## AgMg2InTe4 (space group I-42m), interstitial Ag
an ML model of the study of a defect (r2SCAN+rVV10, against HSE06's band edges, with one trapped carrier's self-interaction removed) results
remark: further charges may be stable
mid-gap defect formation energy in the most favourable chemical-potential limit: 0.81 eV

## cubic ScPtSb (space group F-43m, #216), carbon dopant on an antimony site (CSb), in the growth that favours it most
ML-r2SCAN with HSE06 band edges results
remark: further charges may be stable
formation energy with the Fermi level at midgap: 4.47 eV

## triclinic K2Rb2TiSnSe4S2 (space group P-1, #2), fluorine dopant on a sulfur site (FS), in the growth that favours it most
ML-r2SCAN with HSE06 band edges results
remark: further charges may be stable
formation energy with the Fermi level at midgap: 1.05 eV

## BaLa2PtO5 (space group P4/mbm), P on O's site, in the growth that favours it most
ML-r2SCAN with HSE06 band edges results
remark: further charges may be stable
formation energy with the Fermi level at midgap: 6.54 eV

## orthorhombic ZrAs2O7 (zirconium pyroarsenate) (space group Pmma, #51), oxygen self-interstitial (O_i), in the growth that favours it most
ML-r2SCAN with HSE06 band edges results
remark: further charges may be stable
formation energy with the Fermi level at midgap: 2.62 eV

## Nd6Ta4Si3O25 (space group C2/c), O on Si's site, in the growth that favours it most
ML-r2SCAN+rVV10 with HSE06 band edges results
remark: further charges may be stable
formation energy with the Fermi level at midgap: 4.52 eV

## orthorhombic Zn2AlO2N (space group Cmc21, #36), interstitial hydrogen (H_i), in the growth that favours it most
ML-r2SCAN with HSE06 band edges results
remark: further charges may be stable
formation energy with the Fermi level at midgap: 0.66 eV

## tetragonal AgIn2AsSe2 (space group I-4m2, #119), silver vacancy (VAg), in the growth that favours it most
ML-r2SCAN+rVV10 with HSE06 band edges results
remark: further charges may be stable
formation energy with the Fermi level at midgap: 0.69 eV

## monoclinic Bi2ZrSnS6 (space group Cm, #8), fluorine dopant on a sulfur site (FS), in the growth that favours it most
ML-r2SCAN+rVV10 with HSE06 band edges results
remark: further charges may be stable
formation energy with the Fermi level at midgap: 0.37 eV

## monoclinic YAl3N4 (space group Cm, #8), zirconium dopant on an yttrium site (ZrY), in the growth that favours it most
ML-r2SCAN with HSE06 band edges results
remark: further charges may be stable
formation energy with the Fermi level at midgap: -1.26 eV

## monoclinic Sr4GeN4 (space group C2/c, #15), palladium dopant on a germanium site (PdGe)
an ML model of the study of a defect (r2SCAN, against HSE06's band edges) results
remark: further charges may be stable
mid-gap defect formation energy in the most favourable chemical-potential limit: 2.49 eV

## tetragonal CsH4F5 (space group I41/a, #88), barium dopant on a cesium site (BaCs), in the growth that favours it most
ML-r2SCAN with HSE06 band edges results
remark: further charges may be stable
formation energy with the Fermi level at midgap: 0.39 eV

## ScN (space group P63mc), Zr on Sc's site, in the growth that favours it most
ML-r2SCAN with HSE06 band edges results
remark: further charges may be stable
formation energy with the Fermi level at midgap: -0.54 eV

## cubic Sb4Si3O12 (space group I-43d, #220), phosphorus dopant on a silicon site (PSi), in the growth that favours it most
ML-r2SCAN with HSE06 band edges results
remark: further charges may be stable
formation energy with the Fermi level at midgap: 0.49 eV

## orthorhombic K2F3 (space group Imma, #74), fluorine vacancy (VF), in the growth that favours it most
ML-r2SCAN with HSE06 band edges results
remark: further charges may be stable
formation energy with the Fermi level at midgap: 0.32 eV

## monoclinic TeSe5 (space group C2, #5), chlorine dopant on a selenium site (ClSe), in the growth that favours it most
ML-r2SCAN+rVV10 with HSE06 band edges results
remark: further charges may be stable
formation energy with the Fermi level at midgap: 1.32 eV

## Sr3(BO3)P (space group P63/mmc), Tb on Sr's site, in the growth that favours it most
ML-r2SCAN with HSE06 band edges results
remark: further charges may be stable
formation energy with the Fermi level at midgap: 0.42 eV

## monoclinic InAl2As3 (space group Cc, #9), arsenic-on-aluminum antisite (AsAl), in the growth that favours it most
ML-r2SCAN with HSE06 band edges results
remark: further charges may be stable
formation energy with the Fermi level at midgap: 1.60 eV

## monoclinic AsS2 (space group P21, #4), bromine dopant on a sulfur site (BrS), in the growth that favours it most
ML-r2SCAN+rVV10 with HSE06 band edges results
remark: further charges may be stable
formation energy with the Fermi level at midgap: 1.41 eV

## triclinic Y3SiGe2Te9 (space group P-1, #2), interstitial hydrogen (H_i), in the growth that favours it most
ML-r2SCAN+rVV10 with HSE06 band edges results
remark: further charges may be stable
formation energy with the Fermi level at midgap: 1.29 eV

## MgP2 (space group P21/c), P vacancy, in the growth that favours it most
ML-r2SCAN with HSE06 band edges results
remark: further charges may be stable
formation energy with the Fermi level at midgap: 2.09 eV

## Mg2ZnO3 (space group R3m), interstitial H, in the growth that favours it most
ML-r2SCAN with HSE06 band edges results
remark: further charges may be stable
formation energy with the Fermi level at midgap: 0.78 eV

## monoclinic Ca3Ga2P4 (space group C2/c, #15), silicon dopant on a gallium site (SiGa), in the growth that favours it most
ML-r2SCAN with HSE06 band edges results
remark: further charges may be stable
formation energy with the Fermi level at midgap: 0.69 eV

## ZnNiSe2 (space group P-4m2), Zn vacancy, in the growth that favours it most
ML-r2SCAN+rVV10 with HSE06 band edges results
remark: further charges may be stable
formation energy with the Fermi level at midgap: 0.79 eV

## tetragonal ordered Mg0.25Zn0.75S (space group I-42m, #121), aluminum dopant on a magnesium site (AlMg), in the growth that favours it most
ML-r2SCAN with HSE06 band edges results
remark: further charges may be stable
formation energy with the Fermi level at midgap: -0.51 eV

## monoclinic CaTiCO5 (space group C2/c, #15), carbon vacancy (VC), in the growth that favours it most
ML-r2SCAN with HSE06 band edges results
remark: further charges may be stable
formation energy with the Fermi level at midgap: 3.76 eV

## trigonal ZrS2 (zirconium disulphide) (space group P-3m1, #164), aluminum dopant on a zirconium site (AlZr)
an ML model of the study of a defect (r2SCAN+rVV10, against HSE06's band edges) results
remark: further charges may be stable
mid-gap defect formation energy in the most favourable chemical-potential limit: 1.00 eV

## Li8Mg3Zn3S10 (space group Pmm2), P on S's site
an ML model of the study of a defect (r2SCAN, against HSE06's band edges) results
remark: further charges may be stable
mid-gap defect formation energy in the most favourable chemical-potential limit: 1.16 eV

## Ca6Sn2O (space group Fm-3m), interstitial Cu
an ML model of the study of a defect (r2SCAN, against HSE06's band edges) results
remark: further charges may be stable
mid-gap defect formation energy in the most favourable chemical-potential limit: 1.67 eV

## orthorhombic FeTa2O6 (ferrous tantalate) (space group Pbcn, #60), oxygen vacancy (VO), in the growth that favours it most
ML-r2SCAN with HSE06 band edges results
remark: further charges may be stable
formation energy with the Fermi level at midgap: 2.21 eV

## monoclinic SrU2S5 (space group P21/c, #14), sodium dopant on a strontium site (NaSr)
an ML model of the study of a defect (r2SCAN+rVV10, against HSE06's band edges) results
remark: further charges may be stable
mid-gap defect formation energy in the most favourable chemical-potential limit: 0.23 eV

## monoclinic RbAlP2Se7 (space group C2, #5), arsenic dopant on a selenium site (AsSe), in the growth that favours it most
ML-r2SCAN+rVV10 with HSE06 band edges results
remark: further charges may be stable
formation energy with the Fermi level at midgap: 1.22 eV